Surrogate-model predictions for known or invented materials.

Compound, Functional, Remark, Formation energy [eV atom⁻¹]
amorphous Hf50Mg26Si24 oxide, ML-r²SCAN+rVV10, a learned potential made the glass, -3.38
amorphous tantalum-tellurium (40 at.% Ta and 60 at.% Te), ML-r²SCAN+rVV10, a learned potential made the glass, -0.24
a-In0.47W0.35Sn0.12Ga0.06Ox, ML-r²SCAN+rVV10, a learned potential made the glass, -2.00
amorphous P48Al37Zr15 oxide, ML-r²SCAN+rVV10, a learned potential made the glass, -2.90
amorphous Si48Y46Al6 oxide, ML-r²SCAN+rVV10, a learned potential made the glass, -3.42
"a-Ge–Sb–Te–Se (10 at.% Ge, 19 at.% Sb, 17 at.% Te and 54 at.% Se)", ML-r²SCAN+rVV10, a learned potential made the glass, -0.11
amorphous Co62B29W9, ML-r2SCAN meta-GGA, a learned potential made the glass, 0.02
amorphous La80Hf11Zr9 oxide, ML-r²SCAN+rVV10, a learned potential made the glass, -3.71